A fitted model's guesses for real and hypothetical materials:

ML-DFT-r2SCAN predicts that Ga9Sb7Se9 (space group P3) has a ΔHf of -0.48 eV atom⁻¹.
ML-r2SCAN with HSE06 band edges predicts that Si(111) covered by Pd2Ga, with P segregated at the interface (remark: this method failed a lab check) has an Ec − EF at the interface of 0.47 eV.
ML-HSE06+SOC gives the ZnO/Mg0.375Cd0.0625Zn0.5625O heterojunction on Mg0.25Zn0.75O(0001) (remark: this method failed a lab check) a barrier height for holes going from ZnO to Mg0.375Cd0.0625Zn0.5625O of 0.34 eV.
ML-r2SCAN+rVV10 gives amorphous Si88Mg12 oxynitride with 33% N (remark: a learned potential made the glass) a mass density ρm of 2.65 g/cm3.